Estimates for ideal, clean interfaces

Crystal; Functional; Remark; Interfacial work of separation [J/m²]
rock-salt KI(110)/cubic KCl(110); surrogate r2SCAN+rVV10; -; 0.22
hexagonal GaS(0001)/rhombohedral Ba2NF(01-12); surrogate r2SCAN+rVV10; -; 0.42
tetragonal CuAu(101)/orthorhombic Co2Si(001); surrogate r2SCAN+rVV10; -; 2.83
Cmcm TiSi2(010) on Pnnm CrB4(101); surrogate r2SCAN+rVV10; -; 3.51
K-terminated KMgF3(001) (cubic perovskite structure)–Nb(110) interface; surrogate r2SCAN+rVV10; this method failed a lab check: a work of adhesion's change between two substrates; 0.34
Fm-3m Pt(111) on P3121 AlPO4(0001); surrogate r2SCAN+rVV10; this method failed a lab check: work of separation; 1.58
orthorhombic InOF(100)/tetragonal AgGaS2(110); surrogate r2SCAN+rVV10; -; 1.53
orthorhombic VB(111)/CsCl-type LiTl(100); surrogate r2SCAN+rVV10; -; 2.02
tetragonal BaTiO3(100)/orthorhombic CaZrO3(001); surrogate r2SCAN+rVV10; -; 1.34
orthorhombic NiSi(111)/fcc Au(110); surrogate r2SCAN+rVV10; -; 2.66
β-Ta2N(11-2-1)/cubic TiPtGe(110); surrogate r2SCAN+rVV10; this method failed a lab check: work of separation; 3.5
tetragonal Mo3B2(201)/orthorhombic VB(010); surrogate r2SCAN+rVV10; -; 5.35
P21/m PbTi3O7(100) on Fm-3m SrO(100); surrogate r2SCAN+rVV10; -; 1.18
zinc-blende AlSb(111)A/hexagonal MoS2(0001); surrogate r2SCAN+rVV10; -; 0.27
body-centered tetragonal In(001)/orthorhombic BaAu2P4(001); surrogate r2SCAN+rVV10; this method failed a lab check: work of separation; 1.18
cubic YH2(111)/orthorhombic Cu3Sn(001); surrogate r2SCAN+rVV10; -; 1.56